Neural-network predictions for real and hypothetical materials (not calculations).

La$_{2}$Cu$_{2}$Zn$_{3}$ in C2/m was studied in ML-r2SCAN, where its DOS at E$_{F}$ equals 0.578 per eV per atom.

Ti$_{7}$In$_{2}$GaC$_{4}$ in P$\bar{6}$m2 was studied in ML-r2SCAN, where its interband ε$_{2}$ at 1.25 eV equals 22.9.

Within ML-r²SCAN+U, SrMn(SO$_{4}$)$_{2}$ in C2/m is found to have a predicted minimum vertical gap between the valence and conduction bands of 5.08 eV.

Within ML-r2SCAN, La$_{3}$Ni$_{2}$Sr$_{2}$Ge$_{4}$ in Immm is found to have a R at λ = 633 nm of 44.6 %.